Approximate values: calculated results with some random noise added.

In approximate DFT (r2SCAN), the energy of segregation per defect associated with a Σ5(310) W GB with O_i at site 1 is -3.5 eV.
For a (11-22) grain boundary in Ru with S at interstitial site 1 and a vacancy at the compressed site, the energy of segregation per defect expected from approximate DFT (r2SCAN) is about -1.71 eV.
Within the approximate r2SCAN (Ansatz, on a learned potential's structure, mesh ang: 32) approximation, the energy of segregation per defect for a Σ27(115) grain boundary in Cu with S for its tight atom, in a 2-fold cell takes the value about -0.1 eV.
Question: For a Σ5(310) grain boundary in Cu with C in hole 1 and S for its roomy atom, what is the energy of segregation per defect in approximate r2SCAN (Ansatz, relaxing)? Answer: about -0.84 eV.
The value we adopt for the approximate r2SCAN (VASP, cutoff ev: 450, mesh ang: 32) energy of segregation per defect of a Σ19(331) grain boundary in Co with N in hole 1 is about -0.7 eV.
Approximate LDA (VASP, on a learned potential's structure) predicts the energy of segregation per defect for a Σ13(134) grain boundary in Cu with S in hole 1 and O in hole 2 and O for its tight atom to be about -1.0 eV.
Question: For the S-doped Ru (11-22) GB (interstitial site 1), what is the energy of segregation per defect in approximate DFT (r2SCAN)? Answer: -1.1 eV.
Question: For the (110) twist boundary (Σ = 3) of copper with S occupying the spacious Cu site, what is the energy of segregation per defect in approximate r2SCAN (Ansatz, on a learned potential's structure, mesh ang: 32)? Answer: about -0.5 eV.
For reference, the approximate r2SCAN (Ansatz, on a learned potential's structure, coarse mesh) energy of segregation per defect for the C-doped Ru (10-12) GB (model 2, dopants at interstitial site 3 and the open substitutional site) is 0.07 eV.
For a system consisting of W Σ3(112) with Si_W at the tight GB site (2× cell), the approximate r2SCAN (VASP, on a learned potential's structure, mesh ang: 45) energy of segregation per defect is -0.35 eV.
[approximate DFT (r2SCAN)] The energy of segregation per defect for the Cu Σ3(111) grain boundary with Si substituted at the loose site and a vacancy at the tight site (3× supercell) is about 0.18 eV.
The short answer is that the approximate DFT (r2SCAN) energy of segregation per defect for a (10-12) grain boundary in Ru with C in hole 1 is -0.1 eV.
At the approximate r2SCAN (VASP, on a learned potential's structure, cutoff ev: 450, mesh ang: 32) level, the energy of segregation per defect for a Σ5(210) grain boundary in Cu with S for its tight atom, in a 2-fold cell is -1.8 eV.
